Values estimated by a neural network for possibly hypothetical materials

Crystal  Space group  Functional  Result
Zn₂GeO₄ (zinc orthogermanate)  Fd3̄m  ML-r²SCAN  high-frequency dielectric constant 4.06
ordered Ga₀.₂Al₀.₈As  I4̄  ML-HSE  high-frequency dielectric constant 8.6
IrTlS₂  P3c1  ML-r²SCAN  high-frequency dielectric constant ε_∞ (r2SCAN) 13.1
CaGa2O4  P6322  ML-r²SCAN  high-frequency dielectric constant ε_∞ (r2SCAN) 3.20
InZn₂CuS₄  Pmc2₁  ML-r²SCAN  high-frequency dielectric constant 6.54
MoSc₂MgHf₄N₁₀  C2/m  ML-r²SCAN  high-frequency dielectric constant ε_∞ (r2SCAN) 9.5
LiNaO  I4/mmm  ML-HSE  high-frequency dielectric constant 2.62
C4H2O2SCl2  C2/c  ML-r²SCAN  high-frequency dielectric constant ε_∞ (r2SCAN) 3.07
B2Ge2O7  P21/c  ML-r²SCAN  high-frequency dielectric constant 3.17
CaGeP₂  I4̄2d  ML-r²SCAN  high-frequency dielectric constant ε_∞ (r2SCAN) 8.9
SnZr₂Ba₄TeO₁₂  C222  ML-r²SCAN  high-frequency dielectric constant 4.73
VZrCa₂O₆  P2₁/c  ML-r2SCAN+U and HSE06  high-frequency dielectric constant 4.69